Surrogate-model predictions

Crystal; Theory; Work of separation [J/m^2]
Ti5Si3(10-10) with a ZrB2(11-20) overlayer; estimated r²SCAN+rVV10; 4.2